At the ML-DFT-r2SCAN level, a (101)-oriented surface of Y-Pd-Cu compound YPd2Cu (I4/mmm) shows an E_vac − E_F of 3.78 eV.